Estimates, from a fitted model

# ML-estimated band gap [eV]; ML-estimated maximum zone-centre phonon frequency [wavenumbers]; ML-estimated enthalpy of formation [eV/atom]; ML-estimated thermal conductivity [W/(cm K)]; ML-estimated bulk modulus B [gigapascals]
CsCu2AsSe2O8: 2.74 897 -1.17 0.0110 32.8
WS₀.₂₅Se₁.₇₅ [P6₃/mmc, no. 194]: 1.68 380 -0.67 0.228 53
Hg₀.₉₄₉Ba₁.₈₄Sr₀.₁₆CuO₄.₀₂: 1.52 609 -1.87 0.0176 73
In₂SnS₄: 1.56 317 -0.64 0.0100 46.9
manganese diphosphide (MnP₂): 0.38 496 -0.46 0.136 137
Ba₀.₉₂Cu₀.₀₈Ta₂V₂O₁₁: 2.14 1022 -2.86 0.0246 74
NdAl₂Br₈: 4.59 401 -1.64 0.0055 12.1
dysprosium oxyfluoride (DyOF): 6.78 509 -4.22 0.051 143
K₀.₆Na₂.₄B₆ClO₁₀: 6.40 1532 -2.60 0.0245 54
Ca₃Si₀.₇Ge₀.₃O: 0.83 409 -1.66 0.0140 67
Ge(MoO4)2: 3.52 1004 -1.89 0.0404 41.9
Ca₂CrO₁₂Pb₆: 2.05 781 -1.71 0.0118 43.2
Na₂CuErS₂.₄O₀.₆: 2.50 441 -1.72 0.0132 58
K8.28Na0.72Bi13S24: 1.31 273 -0.71 0.0073 33.9
In₀.₈₈Ni₀.₁₂TaO₄: 4.47 860 -2.62 0.0446 204
SbPr2HgS5: 1.86 333 -1.40 0.0075 54